Estimates, from a fitted model

ML-estimated thermal conductivity k [W/(m K)]:
Rb3As7Se9S6 | 0.89
TbSbPd | 2.16
Y5Co2Te2 | 1.53
ZnRb4Cl6 | 0.72
Sb2S2.87Se0.13 | 0.99
P2/c Mg0.86Zn0.14WO4 | 3.68
Na2Si4O9 (sodium tetrasilicate) | 4.37
P21/m CeS2H | 1.97
P-3m1 Eu0.76Sr0.19Zn2P2 | 2.86
LiCr3Pb6F22 | 0.86
EuFBaBiS3 | 0.84
BiCuSF2 | 0.92
Si2S3 | 5.6
Fe3ErSr4O10 | 3.14
FeZnAs | 6.5
RhVSb | 5.5
Ga2Y5O2 | 13.7
P0.9985Ce0.0015AlO3 | 10.3
ZnNiTe2 | 4.90
K3Sb0.97Co0.03 | 1.05
K3GaP2 | 1.65
Cu0.45Ag0.5In0.4Ga0.6Te2 | 1.57
LiY0.8Lu0.2F4 | 4.51
Bi0.85Sc0.15Sb0.15 | 7.0
Mg2K3Sb3Te11 | 0.62
Cs2Se (cesium selenide) | 0.78
R-3 Tl2NaI3 | 0.295
Sr3ZrO5 | 2.26
ErGe4Hf3Li | 10.1
InBe3As3 | 7.8
Rb2CrMoClO5 | 1.73
ScH3 (scandium trihydride) | 12.3